Predictions of a model fitted to DFT for known or invented materials (not calculations):

ML-r2SCAN+rVV10 predicts that amorphous Ge-Sb-Te (34 at.% Sb and 23 at.% Te, balance Ge) (remark: a learned potential made the glass) has a density (d) of 5.73 g/cm³.